## amorphous In78Hf19B3 oxynitride with 55% N
ML-r2SCAN with HSE06's shift results
remark: a learned potential made the glass; this method failed a lab check
predicted Tauc gap: 1.88 eV